ML-r2SCAN+rVV10 gives a-Ga₃₈Se₃₀S₃₂ (remark: a learned potential made the glass) a formation energy of -0.60 eV/atom. ML-r2SCAN+rVV10 predicts that Fm-3m Ag(111) on P42/mnm RuO2(110) (remark: this method failed a lab check) has a work of separation of 1.41 J/m².